K2TiCl4F2 (space group C2/m) by ML-r2SCAN with spin–orbit coupling => conduction spin splitting 0 meV
TiNb3Ga2C2 (space group P3m1) by ML-r2SCAN => daylight through a 10 nm film 23 %